Output of a DFT surrogate for materials that may not exist (not first-principles results).

R-3m GeSb2Te4(0001) on I4/mmm Sr4As2O(001) by ML-r2SCAN+rVV10 (remark: this method failed a lab check) → work per unit area to separate the interface into two free surfaces 0.51 J/m2
SrRuO3 (010) [Pnma]/SiC (100) [F-43m] by ML-r2SCAN+rVV10 (remark: this method failed a lab check) → work per unit area to separate the interface into two free surfaces 4.77 J/m2
InN (11-20) [P63mc]/Pt2Si3 (0001) [P63/mmc] by ML-r2SCAN+rVV10 (remark: this method failed a lab check) → work per unit area to separate the interface into two free surfaces 2.52 J/m2
Te2SO7 (010) [Pmn21]/Rb2CaH4 (001) [I4/mmm] by ML-r2SCAN+rVV10 (remark: this method failed a lab check) → work per unit area to separate the interface into two free surfaces 0.12 J/m2
P42/mnm TiO2(110) on Fm-3m ZrC(100) by ML-r2SCAN+rVV10 (remark: this method failed a lab check) → work per unit area to separate the interface into two free surfaces 1.03 J/m2
Sn (100) [I41/amd]/YNiSb (110) [F-43m] by ML-r2SCAN+rVV10 (remark: this method failed a lab check) → work per unit area to separate the interface into two free surfaces 1.53 J/m2
Fm-3m AcH2(111) on Fm-3m V(111) by ML-r2SCAN+rVV10 (remark: this method failed a lab check) → work per unit area to separate the interface into two free surfaces 2.27 J/m2
Co2FeAl (110) [Fm-3m]/Cu (110) [Fm-3m], fit 3 by ML-r2SCAN+rVV10 (remark: this method failed a lab check) → work per unit area to separate the interface into two free surfaces 3.54 J/m2
R-3m SrSn2As2(0001) on I4/mcm Ti2Cr(110) by ML-r2SCAN+rVV10 (remark: this method failed a lab check) → work per unit area to separate the interface into two free surfaces 2.11 J/m2
Ti (0001) [P63/mmc]/Pd4S (100) [P-421c] by ML-r2SCAN+rVV10 (remark: this method failed a lab check) → work per unit area to separate the interface into two free surfaces 5.48 J/m2
CaI2 (0001) [P-3m1]/RbTmO2 (0001) [R-3m] by ML-r2SCAN+rVV10 (remark: this method failed a lab check) → work per unit area to separate the interface into two free surfaces 0.14 J/m2
TiW (100) [Fd-3m] [bcc (100)]/Pd13Te3 (111) [Fd-3m] by ML-r2SCAN+rVV10 (remark: this method failed a lab check) → work per unit area to separate the interface into two free surfaces 4.79 J/m2